## Lu3BiO6 [P3m1]
ML-HSE results
remark: without LO-TO splitting
highest zone-center phonon frequency: 612 cm⁻¹

## intermetallic Ba3Sr2Au [Immm]
ML-r²SCAN results
estimated band gap: 0.00 eV